compound	functional	remark	Young's modulus [GPa]
amorphous 38.9In₂O₃-31.9SnO₂-19.4ZnO-9.7HfO₂ (mol%)	ML-r2SCAN+rVV10	a learned potential made the glass	114
amorphous 50.3ZrO₂-14.3Al₂O₃-22.9HfO₂-12.6TiO₂ (mol%)	ML-r2SCAN+rVV10	a learned potential made the glass	142
amorphous Si₆₈H₂₀O₁₂ (density 1.950 g/cm³)	ML-r2SCAN+rVV10	a learned potential made the glass	65
amorphous 28.7Ga₂O₃-38.2WO₃-18.4In₂O₃-14.7ZnO (mol%)	ML-r2SCAN+rVV10	a learned potential made the glass	73
amorphous In77Nb16Al7 oxide	ML-r2SCAN+rVV10	a learned potential made the glass	105
amorphous Sb36S41Se23	ML-r2SCAN+rVV10	a learned potential made the glass	20.1
amorphous Ge60Al19Mo12Ba9 oxide	ML-r2SCAN+rVV10	a learned potential made the glass	55
amorphous Ga44Si33S23	ML-r2SCAN+rVV10	a learned potential made the glass	86
amorphous Sb₃₁P₉Se₆₀	ML-r2SCAN+rVV10	a learned potential made the glass	18.8
amorphous Co₅₈Al₃₀Au₁₂	ML-r²SCAN	a learned potential made the glass; the modulus is about 15% above a fully relaxed glass's	135
amorphous 69.3TiO₂-30.7P₂O₅ (mol%)	ML-r2SCAN+rVV10	a learned potential made the glass	73
amorphous Si91N9 oxynitride with 28% N	ML-r2SCAN+rVV10	a learned potential made the glass	116
amorphous 55GeO₂-19ZrO₂-13SiO₂-13HfO₂ (mol%)	ML-r2SCAN+rVV10	a learned potential made the glass	73
amorphous 25Sc₂O₃-46.2ZrO₂-28.7HfO₂ (mol%)	ML-r2SCAN+rVV10	a learned potential made the glass	142
amorphous In₅₈Si₁₀Sb₃₂	ML-r2SCAN+rVV10	a learned potential made the glass	40.9
amorphous Ga13Te67Se20	ML-r2SCAN+rVV10	a learned potential made the glass	20.7